Learned estimates of DFT results for known or invented materials (not simulated directly):

Formula	Space group	Theory	Result
Y (0001) deposited on Ti-terminated TiB₂ (0001)	-	ML-r²SCAN+rVV10	vertical distance across the interface 2.8 angstrom
orthorhombic Ge1 La2 O4 Te1	Pbcm	ML-r²SCAN shifted to the HSE06 gap	predicted excess of the optical onset over the energy gap 0.10 eV
Fe4SnGePd2	P2/m	ML-r2SCAN meta-GGA	√⟨v_F²⟩ 5.5 ×10⁵ m/s
monoclinic calcium lutetium fluoride CaLu₂F₈	C2/m	ML-r²SCAN shifted to the HSE06 gap	static refractive index n(0) 1.54